At the ML-DFT (r2SCAN) level, a FeLu electrode on amorphous SiO2 (remark: a learned potential made the glass; this method failed a lab check) shows an effective metal work function of 3.3 eV. According to ML-DFT (r2SCAN), a LaTl electrode on amorphous ZrO2 (remark: a learned potential made the glass; this method failed a lab check) has an effective metal work function of 3.6 eV. According to ML-DFT (r2SCAN), a CrZr electrode on amorphous HfO2 (remark: a learned potential made the glass; this method failed a lab check) has an effective metal work function of 3.5 eV. At the ML-DFT (r2SCAN) level, a Pb3Y electrode on amorphous SiO2 (remark: a learned potential made the glass; this method failed a lab check) shows an effective metal work function of 3.9 eV. According to ML-DFT (r2SCAN), a crystalline W3TiN4 electrode on amorphous SiO2 (remark: a learned potential made the glass; this method failed a lab check) has an effective metal work function of 4.9 eV. According to ML-DFT (r2SCAN), AlCd on amorphous ZrO2 (remark: a learned potential made the glass; this method failed a lab check) has an effective metal work function of 3.6 eV. According to ML-DFT (r2SCAN), a BeTc electrode on amorphous ZrO2 (remark: a learned potential made the glass; this method failed a lab check) has an effective metal work function of 4.0 eV. At the ML-DFT (r2SCAN) level, a Pt3Sb electrode on amorphous Al2O3 (remark: a learned potential made the glass; this method failed a lab check) shows an effective metal work function of 5.0 eV.